Estimated by a model fitted to DFT

Within surrogate HSE06, a nearest-neighbor pair of a nickel atom at an interstitial site and a N_B substitution in h-BN [P63/mmc] is found to have a binding energy (positive if they attract) (N_B(0) + Ni_i(0) → N_B–Ni_i(0)) of 2 eV.
A nearest-neighbor pair of a Fe_i interstitial and an extra, interstitial Co atom in diamond cubic Si [Fd-3m] was studied in estimated HSE06, where its association energy for Co_i(+1) + Fe_i(+1) → Co_i–Fe_i(+2) equals -0.18 eV.
An extra, interstitial O atom beside F in place of one O atom in alpha-Al2O3 [R-3c] was studied in ML-predicted HSE06, where its binding energy for F_O(+1) + O_i(0) → F_O–O_i(+1) equals 0.27 eV.
A vacancy of Ga next to interstitial O in β-Ga2O3 was studied in ML-estimated HSE06, where its binding energy in the neutral charge state equals 2.35 eV.
La on Cu's site next to La on Cu's site in cuprite Cu2O was studied in ML-predicted HSE06 (remark: shallow levels aren't counted), where its +3/+2 level, VBM-referenced equals 0.44 eV.
Within surrogate HSE06, an iron interstitial beside fluorine substituting for oxygen in rutile GeO2 is found to have a stabilization energy of the pair in F_O(+1) + Fe_i(0) → F_O–Fe_i(+1) of 0.33 eV.
The Si_Ge–V_Ge complex in charge state +2 in germanium was studied in ML-predicted HSE06, where its migration barrier equals 1.49 eV.
One Cu atom in place of a host Zr atom with a single Zr vacancy as its nearest neighbour in monoclinic ZrO2 was studied in surrogate HSE06, where its binding energy (positive if they attract) (Cu_Zr(0) + v_Zr(0) → Cu_Zr–v_Zr(0)) equals 1.09 eV.